ML estimates:

[ML-r2SCAN meta-GGA] BiPdRuO7 in P4mm: mean linear CTE at 300 K = 5.9 ppm/°C